InGaAs (In fraction 0.875)/InAlP (In fraction 0.5625) heterojunction, (001) orientation, at the in-plane lattice constant of In₀.₈₂Al₀.₁₈As
functional: ML-HSE06 + spin-orbit coupling
remark: this method failed a lab check
conduction band discontinuity ΔEc (positive if higher in In₀.₅₆₂₅Al₀.₄₃₇₅P): 0.9 eV

In₀.₃₁₂₅Ga₀.₆₈₇₅As₀.₈₁₂₅Sb₀.₁₈₇₅/InAlP (In fraction 0.5625) heterojunction, (001) orientation, at the in-plane lattice constant of InP
functional: ML-HSE06 + spin-orbit coupling
remark: this method failed a lab check
conduction band discontinuity ΔEc (positive if higher in In₀.₅₆₂₅Al₀.₄₃₇₅P): 0.6 eV

Si₀.₁₅₆₂₅Ge₀.₇₈₁₂₅Sn₀.₀₆₂₅/AlGaAs (Al fraction 0.4375) heterojunction, (001) orientation, at the in-plane lattice constant of InP
functional: ML-HSE06 + spin-orbit coupling
remark: this method failed a lab check
conduction band discontinuity ΔEc (positive if higher in Al₀.₄₃₇₅Ga₀.₅₆₂₅As): 0.4 eV

InAlP (In fraction 0.125)/ZnSe heterojunction, (001) orientation, at the in-plane lattice constant of GaP
functional: ML-HSE06 + spin-orbit coupling
remark: this method failed a lab check
conduction band discontinuity ΔEc (positive if higher in ZnSe): 0.3 eV

MgSe/Zn₀.₁₂₅Cd₀.₈₇₅Se₀.₂₅Te₀.₇₅ heterojunction, (001) orientation, at the in-plane lattice constant of GaAs
functional: ML-HSE06 + spin-orbit coupling
remark: this method failed a lab check
conduction band discontinuity ΔEc (positive if higher in Zn₀.₁₂₅Cd₀.₈₇₅Se₀.₂₅Te₀.₇₅): -0.7 eV

In₀.₁₂₅Al₀.₅₆₂₅Ga₀.₃₁₂₅N/AlGaN (Al fraction 0.3125) heterojunction, (0001) orientation, at the in-plane lattice constant of GaN
functional: ML-HSE06 + spin-orbit coupling
remark: this method failed a lab check
conduction band discontinuity ΔEc (positive if higher in Al₀.₃₁₂₅Ga₀.₆₈₇₅N): 0.1 eV

GeSn (Sn fraction 0.125)/Zn₀.₄₃₇₅Cd₀.₅₆₂₅S₀.₆₈₇₅Te₀.₃₁₂₅ heterojunction, (001) orientation, at the in-plane lattice constant of Si₀.₇₅Ge₀.₂₅
functional: ML-HSE06 + spin-orbit coupling
remark: this method failed a lab check
conduction band discontinuity ΔEc (positive if higher in Zn₀.₄₃₇₅Cd₀.₅₆₂₅S₀.₆₈₇₅Te₀.₃₁₂₅): -0.1 eV

Al₀.₆₂₅Ga₀.₃₇₅As₀.₉₃₇₅Sb₀.₀₆₂₅/MgSTe (Te fraction 0.0625) heterojunction, (001) orientation, at the in-plane lattice constant of ZnS
functional: ML-HSE06 + spin-orbit coupling
remark: this method failed a lab check
conduction band discontinuity ΔEc (positive if higher in MgS₀.₉₃₇₅Te₀.₀₆₂₅): 0.2 eV

InAlP (In fraction 0.6875)/Ge heterojunction, (001) orientation, at the in-plane lattice constant of In₀.₆₂₅Ga₀.₃₇₅P
functional: ML-HSE06 + spin-orbit coupling
remark: this method failed a lab check
conduction band discontinuity ΔEc (positive if higher in Ge): -0.4 eV

Cd₀.₃₁₂₅Mg₀.₆₈₇₅S₀.₆₂₅Te₀.₃₇₅/Al₀.₇₅Ga₀.₂₅As₀.₁₈₇₅Sb₀.₈₁₂₅ heterojunction, (001) orientation, at the in-plane lattice constant of Hg₀.₅₆₂₅Zn₀.₄₃₇₅Se
functional: ML-HSE06 + spin-orbit coupling
remark: this method failed a lab check
conduction band discontinuity ΔEc (positive if higher in Al₀.₇₅Ga₀.₂₅As₀.₁₈₇₅Sb₀.₈₁₂₅): 0.4 eV

InGaAs (In fraction 0.125)/GaAsP (P fraction 0.0625) heterojunction, (001) orientation, at the in-plane lattice constant of Si₀.₅Ge₀.₅
functional: ML-HSE06 + spin-orbit coupling
remark: this method failed a lab check
conduction band discontinuity ΔEc (positive if higher in GaAs₀.₉₃₇₅P₀.₀₆₂₅): 0.2 eV

InGaAs (In fraction 0.9375)/InAlAs (In fraction 0.3125) heterojunction, (001) orientation, at the in-plane lattice constant of In₀.₃₇₅Al₀.₆₂₅Sb
functional: ML-HSE06 + spin-orbit coupling
remark: this method failed a lab check
conduction band discontinuity ΔEc (positive if higher in In₀.₃₁₂₅Al₀.₆₈₇₅As): 0.8 eV

CdSTe (Te fraction 0.375)/CdSe heterojunction, (001) orientation, at the in-plane lattice constant of InP
functional: ML-HSE06 + spin-orbit coupling
remark: this method failed a lab check
conduction band discontinuity ΔEc (positive if higher in CdSe): -0.2 eV

InAlAs (In fraction 0.5)/AlAsSb (Sb fraction 0.1875) heterojunction, (001) orientation, at the in-plane lattice constant of In₀.₇₅Al₀.₂₅As
functional: ML-HSE06 + spin-orbit coupling
remark: this method failed a lab check
conduction band discontinuity ΔEc (positive if higher in AlAs₀.₈₁₂₅Sb₀.₁₈₇₅): 0.2 eV

In₀.₅Ga₀.₅As₀.₉₃₇₅Sb₀.₀₆₂₅/InP heterojunction, (001) orientation, at the in-plane lattice constant of InAs
functional: ML-HSE06 + spin-orbit coupling
remark: this method failed a lab check
conduction band discontinuity ΔEc (positive if higher in InP): 0.4 eV

Al₀.₁₂₅Ga₀.₈₇₅As₀.₃₇₅Sb₀.₆₂₅/In₀.₅Al₀.₅As₀.₀₆₂₅P₀.₉₃₇₅ heterojunction, (001) orientation, at the in-plane lattice constant of InP
functional: ML-HSE06 + spin-orbit coupling
remark: this method failed a lab check
conduction band discontinuity ΔEc (positive if higher in In₀.₅Al₀.₅As₀.₀₆₂₅P₀.₉₃₇₅): 0.0 eV

InP/InAlAs (In fraction 0.5625) heterojunction, (001) orientation, at the in-plane lattice constant of In₀.₈₁₂₅Ga₀.₁₈₇₅P
functional: ML-HSE06 + spin-orbit coupling
remark: this method failed a lab check
conduction band discontinuity ΔEc (positive if higher in In₀.₅₆₂₅Al₀.₄₃₇₅As): 0.2 eV

GaAs0.875Sb0.125/In0.375Al0.625As0.5625Sb0.4375 on ZnSe0.5Te0.5(001)
functional: ML-HSE06 + spin-orbit coupling
remark: this method failed a lab check
conduction band discontinuity ΔEc (positive if higher in In₀.₃₇₅Al₀.₆₂₅As₀.₅₆₂₅Sb₀.₄₃₇₅): 0.7 eV

InGaP (In fraction 0.5625)/GaAsP (P fraction 0.5) heterojunction, (001) orientation, at the in-plane lattice constant of GaAs
functional: ML-HSE06 + spin-orbit coupling
remark: this method failed a lab check
conduction band discontinuity ΔEc (positive if higher in GaAs₀.₅P₀.₅): 0.2 eV

Al₀.₀₆₂₅Ga₀.₉₃₇₅As₀.₆₂₅P₀.₃₇₅/InAlP (In fraction 0.75) heterojunction, (001) orientation, at the in-plane lattice constant of In₀.₃₇₅Ga₀.₆₂₅As
functional: ML-HSE06 + spin-orbit coupling
remark: this method failed a lab check
conduction band discontinuity ΔEc (positive if higher in In₀.₇₅Al₀.₂₅P): 0.1 eV

SiGe (Ge fraction 0.90625)/SiGe (Ge fraction 0.6875) heterojunction, (001) orientation, at the in-plane lattice constant of Si
functional: ML-HSE06 + spin-orbit coupling
remark: this method failed a lab check
conduction band discontinuity ΔEc (positive if higher in Si₀.₃₁₂₅Ge₀.₆₈₇₅): -0.1 eV

AlAsSb (Sb fraction 0.75)/AlAsSb (Sb fraction 0.25) heterojunction, (001) orientation, at the in-plane lattice constant of Al₀.₇₅Ga₀.₂₅As
functional: ML-HSE06 + spin-orbit coupling
remark: this method failed a lab check
conduction band discontinuity ΔEc (positive if higher in AlAs₀.₇₅Sb₀.₂₅): 0.1 eV

Al0.5625Ga0.4375As0.1875Sb0.8125/In0.25Al0.625Ga0.125Sb on In0.25Ga0.75Sb(001)
functional: ML-HSE06 + spin-orbit coupling
remark: this method failed a lab check
conduction band discontinuity ΔEc (positive if higher in In₀.₂₅Al₀.₆₂₅Ga₀.₁₂₅Sb): 0.3 eV

ZnTe/AlAsSb (Sb fraction 0.6875) heterojunction, (001) orientation, at the in-plane lattice constant of In₀.₉₃₇₅Ga₀.₀₆₂₅As
functional: ML-HSE06 + spin-orbit coupling
remark: this method failed a lab check
conduction band discontinuity ΔEc (positive if higher in AlAs₀.₃₁₂₅Sb₀.₆₈₇₅): -0.3 eV